Calculated results with some random noise added

## HfZrO4 [Pc], one Y atom in place of a host Zr atom in the first coordination shell of the Y-on-Hf substitution, an ordered alloy
approximate HSE06 results
remark: the host may rearrange around Y_Hf–Y_Zr(+2); the host may rearrange around Y_Hf–Y_Zr(+1)
+2/+1 charge-state transition energy above the VBM: 0.71 eV

## monoclinic HfO2, nearest-neighbor pair of an extra, interstitial lithium atom and titanium on the hafnium site
approximate HSE06 results
transition level above valence band (+2/+1): -0.28 eV

## wurtzite ZnO [P63mc], Ga on Zn's site next to Sn on Zn's site
approximate HSE06 results
+3/+1 ionization level above the VBM: 1.91 eV

## alpha-quartz SiO2, missing Si atom
approximate HSE06 results
remark: the host may rearrange around v_Si(-2); v_Si(-3) may not be converged
-2/-3 level, VBM-referenced: 5.54 eV